ML estimates for known or invented materials (not calculations).

compound; symmetry; theory; remark; highest Γ-point phonon frequency [cm^-1]
Tl3O3(PO4); R3m, #160; ML-r2SCAN; without LO-TO splitting; 980